Approximate values from a learned model for known or invented materials (not calculations)

Formula	Symmetry	Case	Functional	Remark	Result
ZnMg5Sb4	P3m1, no. 156	(11-20) face	ML-r²SCAN+rVV10	-	ionisation energy 4.54 eV
AgTa2KO6	P-1, no. 2	(010) face	ML-DFT (r2SCAN)	-	ionisation energy 4.66 eV
Ta4Tl2O11	C2/c, no. 15	-	ML-hybrid DFT (HSE06)	-	estimated electronic band gap 3.38 eV
Pd2IrIn3Ca9	Pmm2, no. 25	-	ML-DFT (r2SCAN)	-	formation enthalpy -0.50 eV per atom
amorphous 60.7B2O3–29.1SiO2–10.3Li2O (mol%)	-	-	ML-r²SCAN+rVV10	a learned potential made the glass	mass density 2.05 g/cm3
CrAg2O4	Pnma, no. 62	(101) face	ML-r²SCAN+rVV10	-	ionisation energy 6.14 eV
amorphous SiO2/HfO2 with an oxide layer of 50% Eu and 50% Ga	-	-	ML-DFT (r2SCAN)	a learned potential made the glass; this method failed a lab check; the HfO2 is largely crystalline	threshold-voltage change (ΔVTH) -0.220 V
amorphous Fe69P19Si12 oxide	-	-	ML-DFT (r2SCAN)	a learned potential made the glass	static dielectric constant 9.8